Machine-learning estimates, not calculations

{"compound": "Pm-3m HfRu(111) on Pm-3m Fe4N(111)", "method": "surrogate r2SCAN+rVV10", "work per unit area to separate the interface into two free surfaces [J m-2]": 4.22}
{"compound": "Pm-3m Ti3AlN(111) on R-3 CaSnF6(01-12)", "method": "surrogate r2SCAN+rVV10", "remark": "this method failed a lab check: work of separation", "work per unit area to separate the interface into two free surfaces [J m-2]": 3.04}
{"compound": "P42/mnm MgF2(110) with a Pm-3m MgAg(110) overlayer", "method": "surrogate r2SCAN+rVV10", "remark": "this method failed a lab check: work of separation", "work per unit area to separate the interface into two free surfaces [J m-2]": 0.64}
{"compound": "Fm-3m AgBr(110) with a Pbam Ru5Si3(110) overlayer", "method": "surrogate r2SCAN+rVV10", "remark": "this method failed a lab check: work of separation", "work per unit area to separate the interface into two free surfaces [J m-2]": 1.82}
{"compound": "Fm-3m GeTe(100) with a Fdd2 Ba3P4(100) overlayer", "method": "surrogate r2SCAN+rVV10", "work per unit area to separate the interface into two free surfaces [J m-2]": 0.96}
{"compound": "Fm-3m SrCl2(111) with a Pm-3m FeNi3(100) overlayer", "method": "surrogate r2SCAN+rVV10", "remark": "this method failed a lab check: work of separation", "work per unit area to separate the interface into two free surfaces [J m-2]": 0.66}
{"compound": "Pm-3m HfRu(100) on I-4 Cu2ZnSnSe4(100)", "method": "surrogate r2SCAN+rVV10", "remark": "this method failed a lab check: work of separation", "work per unit area to separate the interface into two free surfaces [J m-2]": 2.74}
{"compound": "Pm-3n Nb3Ge(100) on I4/mmm Ba2ZrS4(001)", "method": "surrogate r2SCAN+rVV10", "remark": "this method failed a lab check: work of separation", "work per unit area to separate the interface into two free surfaces [J m-2]": 1.83}
{"compound": "Ni(111) on YVO4(110) (zircon structure)", "method": "surrogate r2SCAN+rVV10", "remark": "this method failed a lab check: a work of adhesion's change between two substrates", "reversible work per unit area to separate the interface into two free surfaces [J m-2]": 1.16}
{"compound": "P63/mmc Ru(10-11) with a Pnma IrGe(001) overlayer", "method": "surrogate r2SCAN+rVV10", "work per unit area to separate the interface into two free surfaces [J m-2]": 3.95}
{"compound": "Fm-3m Pt(111) on R-3m RbNdSe2(10-11)", "method": "surrogate r2SCAN+rVV10", "remark": "this method failed a lab check: work of separation", "work per unit area to separate the interface into two free surfaces [J m-2]": 1.19}
{"compound": "Be(0001)/V-ended SrVO3(001)", "method": "surrogate r2SCAN+rVV10", "remark": "this method has passed no lab check, and failed one on pairs that react", "reversible work per unit area to separate the interface into two free surfaces [J m-2]": 1.62}
{"compound": "P63/mmc BaAgSb(10-10) with a P42/nmc HfO2(100) overlayer", "method": "surrogate r2SCAN+rVV10", "work per unit area to separate the interface into two free surfaces [J m-2]": 0.87}
{"compound": "Fm-3m BaF2(110) with a R-3m Bi4Se3(0001) overlayer", "method": "surrogate r2SCAN+rVV10", "remark": "this method failed a lab check: work of separation", "work per unit area to separate the interface into two free surfaces [J m-2]": 0.2}
{"compound": "Fm-3m ScB12(110) with a Fd-3m LiZn(110) overlayer", "method": "surrogate r2SCAN+rVV10", "work per unit area to separate the interface into two free surfaces [J m-2]": 3.09}
{"compound": "P213 OsSi(100) with a Fd-3m MgSc2S4(100) overlayer", "method": "surrogate r2SCAN+rVV10", "work per unit area to separate the interface into two free surfaces [J m-2]": 1.47}
{"compound": "P43212 Cu2S(102) with a P63/mmc InSe(0001) overlayer", "method": "surrogate r2SCAN+rVV10", "work per unit area to separate the interface into two free surfaces [J m-2]": 0.44}
{"compound": "I4/mmm Na2HgO2(001) with a Pa-3 PdSb2(100) overlayer", "method": "surrogate r2SCAN+rVV10", "remark": "this method failed a lab check: work of separation", "work per unit area to separate the interface into two free surfaces [J m-2]": 0.4}
{"compound": "I41/a ZrGeO4(001) on P41212 SiO2(001)", "method": "surrogate r2SCAN+rVV10", "work per unit area to separate the interface into two free surfaces [J m-2]": 2.87}
{"compound": "Fm-3m TbAs(100) with a P63/mmc Hf3Al3C5(0001) overlayer", "method": "surrogate r2SCAN+rVV10", "work per unit area to separate the interface into two free surfaces [J m-2]": 1.79}
{"compound": "Im-3m Nb(110) on Pm-3m HoTl(111)", "method": "surrogate r2SCAN+rVV10", "work per unit area to separate the interface into two free surfaces [J m-2]": 2.72}
{"compound": "P63mc CuI(10-10) with a P21/m MoTe2(001) overlayer", "method": "surrogate r2SCAN+rVV10", "remark": "this method failed a lab check: work of separation", "work per unit area to separate the interface into two free surfaces [J m-2]": 0.19}
{"compound": "P-3c1 Mg4Nb2O9(0001) with a F-43m ZnTe(111)A overlayer", "method": "surrogate r2SCAN+rVV10", "work per unit area to separate the interface into two free surfaces [J m-2]": 0.58}
{"compound": "I4/mmm TiAl3(112) on Pm-3m ScPt3(110)", "method": "surrogate r2SCAN+rVV10", "work per unit area to separate the interface into two free surfaces [J m-2]": 4.62}
{"compound": "RuAl(110)/rutile-type SiO2(110)", "method": "surrogate r2SCAN+rVV10", "remark": "this method failed a lab check: a work of adhesion's change between two substrates", "reversible work per unit area to separate the interface into two free surfaces [J m-2]": 0.99}
{"compound": "Pbcn W2C(101) on R-3m BaSiF6(11-20)", "method": "surrogate r2SCAN+rVV10", "remark": "this method failed a lab check: work of separation", "work per unit area to separate the interface into two free surfaces [J m-2]": 0.56}
{"compound": "Pnnm OsP2(101) with an I-42d MgGeP2(001) overlayer", "method": "surrogate r2SCAN+rVV10", "work per unit area to separate the interface into two free surfaces [J m-2]": 2.34}
{"compound": "Cmcm TiSi2(010) on P63mc CuI(11-20)", "method": "surrogate r2SCAN+rVV10", "remark": "this method failed a lab check: work of separation", "work per unit area to separate the interface into two free surfaces [J m-2]": 1.19}
{"compound": "Cmc21 MoP2(010) on P-31m CaSb2O6(11-20)", "method": "surrogate r2SCAN+rVV10", "remark": "this method failed a lab check: work of separation", "work per unit area to separate the interface into two free surfaces [J m-2]": 2.42}
{"compound": "R-3m PtCoO2(0001) with a P63/mmc Hf3Al3C5(0001) overlayer", "method": "surrogate r2SCAN+rVV10", "work per unit area to separate the interface into two free surfaces [J m-2]": 5.76}
{"compound": "Pmmn Cu3Al(100) with a Cmcm TiSi2(001) overlayer", "method": "surrogate r2SCAN+rVV10", "work per unit area to separate the interface into two free surfaces [J m-2]": 2.74}
{"compound": "I4/mmm Dy2O2Te(103) with a Fm-3m NbN(100) overlayer", "method": "surrogate r2SCAN+rVV10", "remark": "this method failed a lab check: work of separation", "work per unit area to separate the interface into two free surfaces [J m-2]": 1.37}